Surrogate-model predictions

When P63/mmc Zr(0001) on R-3 SbI3(0001) is calculated with surrogate r2SCAN+rVV10 (remark: this method failed a lab check: work of separation), the work of interfacial separation is 1.86 J/m^2.
We ran surrogate r2SCAN+rVV10 on Li(110) on HfO2(210) (polar orthorhombic hafnia structure) (remark: this method failed a lab check: a work of adhesion's change between two substrates) and found that its work of separation (WoS) is 1.55 J/m^2.
When HoTl(110)/copper(100) is calculated with surrogate r2SCAN+rVV10, the work of interfacial separation is 2.66 J/m^2.
When Cu3Au(100)/hexagonal molybdenum ditelluride (0001) is calculated with surrogate r2SCAN+rVV10 (remark: this method failed a lab check: work of separation), the work of interfacial separation is 1.15 J/m^2.
When Ti3Se4(11-20)/tantalum hemicarbide (01-11) is calculated with surrogate r2SCAN+rVV10, the work of interfacial separation is 1.56 J/m^2.
We ran surrogate r2SCAN+rVV10 on orthorhombic barium titanate (010)/Bi2In4S9(001) and found that its work of interfacial separation is 1.02 J/m^2.
When scandium diboride (11-20)/cadmium(0001) is calculated with surrogate r2SCAN+rVV10, the work of interfacial separation is 1.85 J/m^2.
When Nb3B2(111)/ditantalum nitride (0001) is calculated with surrogate r2SCAN+rVV10, the work of interfacial separation is 5.62 J/m^2.
We ran surrogate r2SCAN+rVV10 on rhodium(100)/ruthenium diboride (110) and found that its work of interfacial separation is 4.97 J/m^2.
When Pm-3m HoTl(111) on P-1 Ca2V2O7(100) is calculated with surrogate r2SCAN+rVV10 (remark: this method failed a lab check: work of separation), the work of interfacial separation is 1.94 J/m^2.
When Ta3B2(110)/tantalum(110) is calculated with surrogate r2SCAN+rVV10, the work of interfacial separation is 5.98 J/m^2.
We ran surrogate r2SCAN+rVV10 on copper(111)/Mo3Ge(100) and found that its work of interfacial separation is 3.28 J/m^2.
When Ti2GaC(10-10)/tantalum monoboride (010) is calculated with surrogate r2SCAN+rVV10, the work of interfacial separation is 4.65 J/m^2.
When TaMoN(001)/ZrMo2(110) is calculated with surrogate r2SCAN+rVV10, the work of interfacial separation is 3.01 J/m^2.
We ran surrogate r2SCAN+rVV10 on lithium selenide (111)/cubic zinc sulfide (110) and found that its work of interfacial separation is 0.46 J/m^2.
We ran surrogate r2SCAN+rVV10 on nickel arsenide (10-10)/hexagonal cadmium selenide (11-20) (remark: this method failed a lab check: work of separation) and found that its work of interfacial separation is 0.45 J/m^2.
We ran surrogate r2SCAN+rVV10 on Nb4AlC3(0001)/GST(0001) (remark: this method failed a lab check: work of separation) and found that its work of interfacial separation is 2.36 J/m^2.
We ran surrogate r2SCAN+rVV10 on copper dialuminide (110)/zinc metagermanate (0001) (remark: this method failed a lab check: work of separation) and found that its work of interfacial separation is 1.47 J/m^2.
When I-42m Cu2CdGeTe4(001) on P-4m2 InGaSb2(001) [zincblende (100)] is calculated with surrogate r2SCAN+rVV10, the work of interfacial separation is 0.76 J/m^2.
We ran surrogate r2SCAN+rVV10 on CoGa(110)/lanthanum bismuthide (100) and found that its work of interfacial separation is 1.44 J/m^2.
We ran surrogate r2SCAN+rVV10 on Fm-3m BaF2(111) on Fm-3m CdF2(110) and found that its work of interfacial separation is 0.89 J/m^2.
We ran surrogate r2SCAN+rVV10 on trimolybdenum silicide (100)/AlB2-type yttrium disilicide (11-20) and found that its work of interfacial separation is 3.38 J/m^2.
We ran surrogate r2SCAN+rVV10 on Pnma NiGe(101) on P-3m1 Ti2O(0001) and found that its work of interfacial separation is 4.36 J/m^2.
When discandium carbide (0001)/AuSn(10-10) is calculated with surrogate r2SCAN+rVV10, the work of interfacial separation is 2.5 J/m^2.